{"formula": "yttrium oxide fluoride", "sg": "R-3m", "case": "hydrogen in an interstitial position (H_i)", "xc": "an ML model of the study of a defect (r2SCAN, against HSE06's band edges)", "remark": "further charges may be stable", "defect's formation energy in mid-gap, under the growth that favours it [eV]": 1.58}